Surrogate-model predictions

Task: estimate the surrogate r2SCAN+rVV10 result for cubic SrPd$_2$ (111) on top of tetragonal ScPO$_4$ (110) (remark: this method failed a lab check: work of separation).
Answer: work per unit area to separate the interface into two free surfaces 1.2 J/m2

Task: estimate the surrogate r2SCAN+rVV10 result for P21/c TaON(100) on Pnma YAlO3(100).
Answer: work per unit area to separate the interface into two free surfaces 1.5 J/m2

Task: estimate the surrogate r2SCAN+rVV10 result for hexagonal Na$_3$As (0001) on top of cubic GaSb (111)A.
Answer: work per unit area to separate the interface into two free surfaces 0.7 J/m2

Q: What does surrogate r2SCAN+rVV10 give for NiAl (110) in contact with tungsten carbide-type TaN (10−10) (remark: this method has passed no lab check, and failed one on pairs that react)?
A: The reversible work per unit area to separate the interface into two free surfaces is 1.8 J/m2.

Q: What does surrogate r2SCAN+rVV10 give for hexagonal C (0001) on top of cubic CoGa (110)?
A: The work per unit area to separate the interface into two free surfaces is 0.3 J/m2.

Task: estimate the surrogate r2SCAN+rVV10 result for Pmn21 WTe2(001) on P42/mnm SnO2(110) (remark: this method failed a lab check: work of separation).
Answer: work per unit area to separate the interface into two free surfaces 0.4 J/m2

Task: estimate the surrogate r2SCAN+rVV10 result for Im-3m K(100) on P-3m1 Sm2O2S(01-11) (remark: this method failed a lab check: work of separation).
Answer: work per unit area to separate the interface into two free surfaces 0.4 J/m2

Task: estimate the surrogate r2SCAN+rVV10 result for hexagonal Mg (10-10) on top of orthorhombic BaCu$_2$Se$_2$ (101) (remark: this method failed a lab check: work of separation).
Answer: work per unit area to separate the interface into two free surfaces 1.2 J/m2